Surrogate-model predictions

monoclinic hafnium(IV) oxide, (V_O–Mn_i) defect complex by ML-predicted DFT-HSE06 => binding energy (positive if they attract) (v_O(+2) + Mn_i(+1) → v_O–Mn_i(+3)) 0.43 eV
sapphire (aluminum(III) oxide), (Li_Al–Sb_Al) defect complex by ML-predicted DFT-HSE06 => binding energy (positive if they attract) (Li_Al(-2) + Sb_Al(0) → Li_Al–Sb_Al(-2)) 0.33 eV
4H-carborundum (P63mc, No. 186), pair made of C-site S and vanadium at an interstitial site by ML-DFT-HSE06 => binding energy (positive if they attract) (Fermi level at the conduction band's bottom) 1.19 eV